Machine-learning estimates, not calculations

crystal & theory & remark & work of separation [J/m²] \\
\hline
Pd$_3$Te$_2$(110) on top of Ti$_4$O$_5$(101) & ML-estimated r²SCAN+rVV10 & - & 3.13 \\
SnSe(100) (Pnma) on top of RbErS$_2$(0001) & ML-estimated r²SCAN+rVV10 & - & 0.24 \\
Pm-3m ScPt3(111) on Fm-3m YP(100) & ML-estimated r²SCAN+rVV10 & - & 2.23 \\
TaON(111) on top of Ba$_2$In$_2$O$_5$(100) & ML-estimated r²SCAN+rVV10 & - & 1.79 \\
Ga(010) bonded to B-terminated ScB$_2$(0001) & ML-estimated r²SCAN+rVV10 & this method has passed no lab check, and failed one on pairs that react & 3.13 \\
Pb$_2$ZrTiO$_6$(110) [perovskite (100)] on top of CdSnP$_2$(100) & ML-estimated r²SCAN+rVV10 & - & 0.59 \\
AcH$_2$(111) on top of PdTe$_2$(0001) & ML-estimated r²SCAN+rVV10 & - & 1.97 \\
Pt(001) bonded to ThO$_2$(111) & ML-estimated r²SCAN+rVV10 & this method failed a lab check: a work of adhesion's change between two substrates & 1.49 \\
V$_2$C(110) on top of CuAlS$_2$(110) & ML-estimated r²SCAN+rVV10 & this method failed a lab check: work of separation & 2.8 \\
Ir$_3$Ge$_7$(100) on top of TiAlN$_2$(001) [rock salt (100)] & ML-estimated r²SCAN+rVV10 & - & 2.15 \\
BaAgP(10$\bar{1}$0) on top of MgV$_2$O$_6$(001) & ML-estimated r²SCAN+rVV10 & - & 0.83 \\
TiSb$_2$(112) on top of Na$_3$Sb(0001) & ML-estimated r²SCAN+rVV10 & this method failed a lab check: work of separation & 0.91 \\
Mo$_3$Ga(111) on top of PbI$_2$(0001) & ML-estimated r²SCAN+rVV10 & this method failed a lab check: work of separation & 1.03 \\
Pm-3m TbHg(110) on F-43m ScPtSb(110) & ML-estimated r²SCAN+rVV10 & this method failed a lab check: work of separation & 2.07 \\
Al(110) on top of SrCaSi(100) & ML-estimated r²SCAN+rVV10 & this method failed a lab check: work of separation & 1.33 \\
LaZn(110) on top of Tl(10$\bar{1}$1) & ML-estimated r²SCAN+rVV10 & - & 1.36 \\